Surrogate-model predictions

[ML-estimated hybrid DFT (HSE06)] silicon-I, platinum–gold defect pair (Pt_Si–Au_Si): binding energy Eb ((Au_Si-Pt_Si)²⁻ formed from Au_Si⁻ + Pt_Si⁻, positive if bound) = 1.39 eV